Estimates from a network trained on simulations for real and hypothetical materials (not first-principles results)

Task: estimate the ML-r2SCAN meta-GGA result for melt-quenched amorphous P$_{0.38}$As$_{0.37}$Te$_{0.25}$ (remark: a learned potential made the glass).
Answer: total dielectric constant (electronic + ionic) 21.8

Task: estimate the ML-r2SCAN meta-GGA result for amorphous Al49Si32Zr19 oxynitride with 5% N (remark: a learned potential made the glass).
Answer: total dielectric constant (electronic + ionic) 9.0

Task: estimate the ML-r2SCAN meta-GGA result for melt-quenched amorphous tantalum oxynitride (TaO$_{1.977}$N$_{0.349}$) (remark: a learned potential made the glass).
Answer: total dielectric constant (electronic + ionic) 21.5

Task: estimate the ML-r2SCAN meta-GGA result for amorphous Al43Si33Ca24 oxynitride with 17% N (remark: a learned potential made the glass).
Answer: total dielectric constant (electronic + ionic) 8.7

Q: What does ML-r2SCAN meta-GGA give for melt-quenched amorphous Sb$_{0.45}$Ge$_{0.24}$Ag$_{0.17}$Se$_{0.14}$ (remark: a learned potential made the glass)?
A: The total dielectric constant (electronic + ionic) is 34.1.

Q: What does ML-r2SCAN meta-GGA give for amorphous Hf92Ta4La4 oxide (remark: a learned potential made the glass)?
A: The total dielectric constant (electronic + ionic) is 19.6.

Task: estimate the ML-r2SCAN meta-GGA result for melt-quenched amorphous Hf$_{0.77}$Nb$_{0.15}$Si$_{0.08}$O$_{x}$ (remark: a learned potential made the glass).
Answer: total dielectric constant (electronic + ionic) 18.1

Task: estimate the ML-r2SCAN meta-GGA result for melt-quenched amorphous S$_{0.76}$Li$_{0.13}$Se$_{0.11}$ (remark: a learned potential made the glass).
Answer: total dielectric constant (electronic + ionic) 6.38

Q: What does ML-r2SCAN meta-GGA give for melt-quenched amorphous GeTiHfO$_{x}$ (Ge:Ti:Hf = 53:40:7) (remark: a learned potential made the glass)?
A: The total dielectric constant (electronic + ionic) is 11.7.

Task: estimate the ML-r2SCAN meta-GGA result for melt-quenched amorphous Se$_{0.6}$Zr$_{0.31}$Te$_{0.09}$ (remark: a learned potential made the glass).
Answer: total dielectric constant (electronic + ionic) 21.1

Task: estimate the ML-r2SCAN meta-GGA result for amorphous Zr41Al40Hf19 oxide (remark: a learned potential made the glass).
Answer: total dielectric constant (electronic + ionic) 17.0

Q: What does ML-r2SCAN meta-GGA give for melt-quenched amorphous hafnium scandium silicon aluminum oxynitride (Hf$_{0.58}$Sc$_{0.23}$Si$_{0.14}$Al$_{0.05}$O$_{1.495}$N$_{0.243}$) (remark: a learned potential made the glass)?
A: The total dielectric constant (electronic + ionic) is 17.6.

Q: What does ML-r2SCAN meta-GGA give for amorphous B49Hf36Ta15 oxide (remark: a learned potential made the glass)?
A: The total dielectric constant (electronic + ionic) is 10.4.

Task: estimate the ML-r2SCAN meta-GGA result for melt-quenched amorphous K$_{0.47}$W$_{0.29}$Ge$_{0.24}$O$_{1.59}$ (remark: a learned potential made the glass).
Answer: total dielectric constant (electronic + ionic) 7.8

Q: What does ML-r2SCAN meta-GGA give for amorphous Fe91Li9 oxide (remark: a learned potential made the glass)?
A: The total dielectric constant (electronic + ionic) is 15.0.

Q: What does ML-r2SCAN meta-GGA give for melt-quenched amorphous Te$_{0.52}$Ge$_{0.39}$As$_{0.09}$ (remark: a learned potential made the glass)?
A: The total dielectric constant (electronic + ionic) is 27.1.

Task: estimate the ML-r2SCAN meta-GGA result for melt-quenched amorphous Hf$_{0.46}$Zr$_{0.36}$Y$_{0.18}$O$_{1.91}$ (remark: a learned potential made the glass).
Answer: total dielectric constant (electronic + ionic) 21.0

Task: estimate the ML-r2SCAN meta-GGA result for melt-quenched amorphous TiGeO$_{x}$ (Ti:Ge = 53:47) (remark: a learned potential made the glass).
Answer: total dielectric constant (electronic + ionic) 13.7

Task: estimate the ML-r2SCAN meta-GGA result for amorphous Al29Zr28B27Ge16 oxide (remark: a learned potential made the glass).
Answer: total dielectric constant (electronic + ionic) 10.4

Task: estimate the ML-r2SCAN meta-GGA result for melt-quenched amorphous silicon lanthanum oxynitride (Si$_{0.66}$La$_{0.34}$O$_{1.331}$N$_{0.333}$) (remark: a learned potential made the glass).
Answer: total dielectric constant (electronic + ionic) 12.1

Task: estimate the ML-r2SCAN meta-GGA result for amorphous Ge13Se80S7 (remark: a learned potential made the glass).
Answer: total dielectric constant (electronic + ionic) 7.7

Task: estimate the ML-r2SCAN meta-GGA result for melt-quenched amorphous Hf$_{0.5}$La$_{0.26}$Ta$_{0.14}$Si$_{0.1}$O$_{1.94}$ (remark: a learned potential made the glass).
Answer: total dielectric constant (electronic + ionic) 18.8

Q: What does ML-r2SCAN meta-GGA give for amorphous Al80Ti16La4 oxide (remark: a learned potential made the glass)?
A: The total dielectric constant (electronic + ionic) is 11.7.

Task: estimate the ML-r2SCAN meta-GGA result for melt-quenched amorphous Ge$_{0.43}$Ti$_{0.32}$Mg$_{0.25}$O$_{1.75}$ (remark: a learned potential made the glass).
Answer: total dielectric constant (electronic + ionic) 12.5